Values estimated by a neural network for real and hypothetical materials (not calculations).

formula, space group, method, remark, result
amorphous B62Ti38 oxynitride with 55% N, -, ML-r2SCAN+rVV10, a learned potential made the glass, ΔE_form -1.8 eV per atom
ScZrCu2, "Fm-3m, #225", ML-r²SCAN, -, G 43 GPa